ML-HSE06 + SOC gives the junction between Zn0.6875Mg0.3125S0.625Te0.375 and ZnSSe (62.5% Se) on a (001) Ge0.9375Sn0.0625 substrate (remark: this method failed a lab check) an E_v(Zn0.6875Mg0.3125S0.625Te0.375) - E_v(ZnS0.375Se0.625) of 0.4 eV.

ML-HSE06 + SOC gives the junction between InGaAs (75% In) and HgCdSe (6.25% Hg) on a (001) GaSb substrate (remark: this method failed a lab check) an E_v(In0.75Ga0.25As) - E_v(Hg0.0625Cd0.9375Se) of 0.8 eV.

ML-HSE06 + SOC gives the junction between GaAsSb (31.25% Sb) and GaAsP (31.25% P) on a (001) GaAs substrate (remark: this method failed a lab check) an E_v(GaAs0.6875Sb0.3125) - E_v(GaAs0.6875P0.3125) of 0.6 eV.

ML-HSE06 + SOC gives the junction between HgCdTe (68.75% Hg) and CdMgTe (75% Cd) on a (110) CdTe substrate (remark: this method failed a lab check) an E_v(Hg0.6875Cd0.3125Te) - E_v(Cd0.75Mg0.25Te) of 0.5 eV.